Surrogate-model predictions

rhombohedral NaTmS2(10-14)/cubic Rb2Se(110) interface by ML-estimated r2SCAN+rVV10 → work of separation 0.45 J/m²
P6/mmm TaB2(0001) on P42/mnm MgF2(100) by ML-estimated r2SCAN+rVV10 (remark: this method failed a lab check: work of separation) → work of separation 0.65 J/m²
P63/mmc Ru(10-10) on P6/mmm ScB2(0001) by ML-estimated r2SCAN+rVV10 → work of separation 5.83 J/m²
hexagonal NiSb(10-10)/monoclinic Ta6S(10-1) interface by ML-estimated r2SCAN+rVV10 → work of separation 2.5 J/m²
Pm-3m ScRh3(110) on Pm-3m BaMoO3(100) by ML-estimated r2SCAN+rVV10 → work of separation 2.86 J/m²
hexagonal TiSe(10-10)/trigonal SrMg2As2(10-11) interface by ML-estimated r2SCAN+rVV10 (remark: this method failed a lab check: work of separation) → work of separation 0.37 J/m²
hexagonal Zr5Si3(0001)/hexagonal Ti2InN(0001) interface by ML-estimated r2SCAN+rVV10 → work of separation 4.14 J/m²
body-centered cubic Ra(110)/orthorhombic Nb2B3(010) interface by ML-estimated r2SCAN+rVV10 → work of separation 1.3 J/m²